Learned estimates of DFT results for materials that may not exist

monoclinic ZrSe3(001)/orthorhombic PdP2O6(010) interface, lattice match 2 / ML-r2SCAN+rVV10 (remark: this method failed a lab check) / work of separation 0.23 J/m2
Pm-3m Sr3SnO(100) on Ia-3d Y3Al5O12(110) / ML-r2SCAN+rVV10 (remark: this method failed a lab check) / work of separation 2.06 J/m2
MgCu2-type NdPt2(110)/hexagonal Nb2AlC(0001) interface / ML-r2SCAN+rVV10 (remark: this method failed a lab check) / work of separation 3.99 J/m2
TiSi2(010) [Cmcm]/rhombohedral Ba2NF(10-14) interface / ML-r2SCAN+rVV10 (remark: this method failed a lab check) / work of separation 1.70 J/m2
tetragonal TaAs(001)/rhombohedral CaCO3(10-14) interface / ML-r2SCAN+rVV10 (remark: this method failed a lab check) / work of separation 1.37 J/m2
P4/nmm LaSF(101) on Fm-3m ThP(100) / ML-r2SCAN+rVV10 (remark: this method failed a lab check) / work of separation 1.23 J/m2
cubic BaF2(111)/TiO2(110) [P4_2/mnm] interface / ML-r2SCAN+rVV10 (remark: this method failed a lab check) / work of separation 0.72 J/m2
tetragonal Sn(100)/triclinic CaGe2O5(10-1) interface / ML-r2SCAN+rVV10 (remark: this method failed a lab check) / work of separation 0.87 J/m2
trigonal CaMg2N2(10-11)/rhombohedral LiTaO3(11-20) interface / ML-r2SCAN+rVV10 (remark: this method failed a lab check) / work of separation 1.50 J/m2
SiO2(100) [P4_12_12]/trigonal BeF2(10-10) interface / ML-r2SCAN+rVV10 (remark: this method failed a lab check) / work of separation 2.57 J/m2
cubic GaP(110)/cubic InSb(110) interface / ML-r2SCAN+rVV10 (remark: this method failed a lab check) / work of separation 0.58 J/m2
face-centered cubic Au(111)/tetragonal CuAu(001) interface / ML-r2SCAN+rVV10 (remark: this method failed a lab check) / work of separation 3.13 J/m2
cubic GaP(100)/NaCl-type PaAs(100) interface / ML-r2SCAN+rVV10 (remark: this method failed a lab check) / work of separation 1.77 J/m2
P63/mmc Ti2AlN(0001) on Pm-3m BaZrO3(110), fit 2 / ML-r2SCAN+rVV10 (remark: this method failed a lab check) / work of separation 2.35 J/m2
rhombohedral NaHoS2(0001)/face-centered cubic Rh(100) interface, lattice match 3 / ML-r2SCAN+rVV10 (remark: this method failed a lab check) / work of separation 0.78 J/m2
hexagonal Re(10-10)/cubic CoSi2(111) interface / ML-r2SCAN+rVV10 (remark: this method failed a lab check) / work of separation 4.22 J/m2